| crystal | symmetry | system | theory | VBM depth below vacuum [eV] |
|---|---|---|---|---|
| Cs4 F6 Mn1 | R3̄c, rhombohedral | (101̄0) facet | ML-r²SCAN+U+rVV10 | 3.18 |
| Hg4 Nb2 O9 | Pbcn, orthorhombic | (100) facet | ML-r2SCAN meta-GGA | 6.47 |